cubic Ta3CdSb5W3 (I-43d, no. 220) | ML-r²SCAN+rVV10 | shear modulus 61 GPa
orthorhombic TmNiIr4 (Cmcm, no. 63) | ML-r2SCAN | shear modulus 101 GPa
Rb6Mn2GaO3F7 (P3m1) | ML-r²SCAN+U | shear modulus 15 GPa
KYMgTe3 (Cmcm) | ML-r2SCAN | shear modulus 11 GPa
La2Pt4AuSn3 (P-4m2) | ML-r2SCAN | shear modulus 17 GPa
tetragonal SrTi3SiN2 (P4/nmm, no. 129) | ML-r2SCAN | shear modulus 51 GPa
tetragonal Ca2Al8In3PtAu (P4/mmm, no. 123) | ML-r2SCAN | shear modulus 41 GPa
BaAu3GaS4 (Pbca) | ML-r²SCAN+rVV10 | shear modulus 13 GPa
tetragonal Y4Mg7InIr2Rh4 (P4/mmm, no. 123) | ML-r2SCAN | shear modulus 40 GPa
orthorhombic V12CrGe3 (Pmmm, no. 47) | ML-r2SCAN | shear modulus 89 GPa
BaRh2SnO6 (R3) | ML-r2SCAN | shear modulus 52 GPa
monoclinic Li2In2GeS6 (Cc, no. 9) | ML-r2SCAN | shear modulus 16 GPa